Approximate values: calculated results with some random noise added.

Property: E_seg (relative to bulk GaAs); system: P in place of As at the interface of AlAs on GaAs(001) (1.56×10¹⁴ per cm²); approximate HSE value: about -0.07 eV.
Evaluating the E_bind (neutral pair from neutral constituents, positive if bound) for Se substituting for As adjacent to a vacant Ga site in gallium(III) arsenide (remark: v_Ga can rearrange into a lower defect) with approximate HSE gives 1.96 eV.
Modelling the orthorhombic GeSe(001)/orthorhombic Bi2TeO6(010) interface with approximate r2SCAN+rVV10 with HSE06 band edges, one finds that the valence band offset E_v(GeSe) − E_v(Bi2TeO6) is 2.27 eV.
Our approximate r2SCAN+rVV10 with HSE06 band edges estimate of the valence band offset E_v(SiB3) − E_v(Ge) for Imma SiB3(110) on Fd-3m Ge(110) is about -1.39 eV.
If you need the metastable (−/0) charge transition level below the CBM for F substituting for O adjacent to Mg substituting for Hf in monoclinic hafnium dioxide, approximate HSE gives about 4.8 eV.
If you need the impurity segregation energy from the bulk for As substituting for Si in plane 5 (site 8, 4 Si neighbors) at the a-Ti0.50Si0.50/Si interface, wide sample 1, approximate HSE06+SOC gives about -0.32 eV.
At the approximate r2SCAN (Ansatz, on a learned potential's structure, mesh ang: 24, spin orbit: True) level, the average segregation energy per defect for a Σ9(221) boundary in iridium with its spacious atomic site left vacant is about -1.45 eV.
